Crystal & Space group & Functional & Efficiency of an ideal solar cell 0.5 μm thick by direct absorption [%] \\
\hline
CeCoPa2O8 & P2/m & ML-r²SCAN+U shifted to the HSE06 gap & 9.6 \\
KSbTe2 & C2/c & ML-r²SCAN shifted to the HSE06 gap & 26.6 \\
Tl3Zr3Ge2B2Se6S8 & P2_1 & ML-r²SCAN shifted to the HSE06 gap & 17.2 \\
CrAgK2F6 & R-3 & ML-r²SCAN+U shifted to the HSE06 gap & 0.0 \\
CuSbP2Se6 & R-3 & ML-r²SCAN shifted to the HSE06 gap + spin-orbit coupling & 25.2 \\
IrB6F16 & P-1 & ML-r²SCAN+rVV10 shifted to the HSE06 gap & 1.2 \\
VAlRb2F8 & I-4m2 & ML-r²SCAN shifted to the HSE06 gap & 0.0 \\
Pr3AsS5Br2 & Cc & ML-r²SCAN shifted to the HSE06 gap & 2.2 \\
C12H9Cl2AgN3S & Cc & ML-r²SCAN+rVV10 shifted to the HSE06 gap & 10.6 \\
AgSbS2 & R-3m & ML-r²SCAN+rVV10 shifted to the HSE06 gap & 10.2 \\
TiRbCl6 & R-3m & ML-r²SCAN shifted to the HSE06 gap & 16.1 \\
BiAg3Rb3Br3Cl6 & R3 & ML-r²SCAN shifted to the HSE06 gap + spin-orbit coupling & 4.5 \\
Sr4SbPO & I4mm & ML-r²SCAN+rVV10 shifted to the HSE06 gap & 23.9 \\
Na2Ge2TiS6 & C2/m & ML-r²SCAN shifted to the HSE06 gap & 22.7 \\
RbK4CuSb2 & R-3m & ML-r²SCAN+rVV10 shifted to the HSE06 gap & 16.2 \\
SnTa4Se5O27 & P23 & ML-r²SCAN+rVV10 shifted to the HSE06 gap & 0.0 \\
Cr2O2IF & Pmm2 & ML-r²SCAN+rVV10 shifted to the HSE06 gap & 13.4 \\
CoCuO3 & P-1 & ML-r²SCAN shifted to the HSE06 gap & 24.1 \\
C3H14F5N & P-1 & ML-r²SCAN+rVV10 shifted to the HSE06 gap & 0.0 \\
Rb2Mg2TlInCl12 & P312 & ML-r²SCAN+rVV10 shifted to the HSE06 gap & 0.4 \\
TlNa2KCl4 & P1 & ML-r²SCAN+rVV10 shifted to the HSE06 gap & 0.0 \\
Zn2I3Br & Pmm2 & ML-r²SCAN+rVV10 shifted to the HSE06 gap & 1.2 \\
CoCaNaH6 & F-43m & ML-r²SCAN shifted to the HSE06 gap & 0.0 \\
V2AcCsO7 & P4/mmm & ML-r²SCAN shifted to the HSE06 gap & 0.0 \\